Approximate values: calculated results with some random noise added.

The approximate dielectric-dependent hybrid + SOC value of the hole barrier from the first layer into the second for the La0.5Bi0.5Ga0.25Lu0.75O3/PbZrO3 heterojunction on La0.5Bi0.5Ga0.25Lu0.75O3(001) is about 0.0 eV.
What does approximate HSE06 + SOC give for the hole barrier from the first layer into the second of the Al0.375Ga0.625As0.8125Sb0.1875/In0.5625Al0.125Ga0.3125As heterojunction on InP(001)? 0.2 eV.
This section concerns the InP/In0.6875Al0.3125As0.1875P0.8125 heterojunction on InP(001), whose hole barrier from the first layer into the second in approximate HSE06 + SOC is about 0.1 eV.
The approximate HSE06 + SOC functional places the hole barrier from the first layer into the second for the Ga0.5In0.5P/In0.375Ga0.625As0.3125P0.6875 heterojunction on GaAs(001) at -0.1 eV.
As for the β-Ga1.25Al0.75O3/β-In0.25Al0.75GaO3 heterojunction on β-Ga2O3(010) (remark: this method failed a lab check: barrier for holes), the hole barrier from the first layer into the second with approximate dielectric-dependent hybrid + SOC comes out at about 0.02 eV.
Here the hole barrier from the first layer into the second for the GaSb0.875As0.125/GaSb heterojunction on InAs(001) is given by approximate HSE06 + SOC as about 0.04 eV.
Approximate HSE06 + SOC predicts the hole barrier from the first layer into the second for GaSb/InAs0.75Sb0.25 on GaSb(110) to be about 0.3 eV.
Density functional theory with approximate HSE06 + SOC puts the hole barrier from the first layer into the second for In0.625Al0.1875Ga0.1875P/AlAs0.1875P0.8125 on GaAs0.8125P0.1875(001) at about 0.22 eV.
With the approximate HSE06 + SOC functional, the hole barrier from the first layer into the second for the GaN/Ga0.5625Al0.4375N heterojunction on GaN(10−10) (remark: this method failed a lab check: barrier for holes) works out to 0.0 eV.
Applied to the InP/In0.625Ga0.375As0.5P0.5 heterojunction on InP(001), approximate HSE06 + SOC gives the hole barrier from the first layer into the second as -0.5 eV.
Evaluating the hole barrier from the first layer into the second for Al0.1875Ga0.8125Sb/GaSb on GaSb(001) with approximate HSE06 + SOC gives -0.01 eV.
Approximate HSE06 + SOC puts the hole barrier from the first layer into the second for the AlSb0.25As0.75/GaSb0.5625As0.4375 heterojunction on InP(001) at about -0.6 eV.
For the β-AlGa0.5In0.5O3/β-Ga2O3 heterojunction on β-AlIn0.5Ga0.5O3(010) (remark: this method failed a lab check: barrier for holes), approximate dielectric-dependent hybrid + SOC gives the hole barrier from the first layer into the second as 0.23 eV.
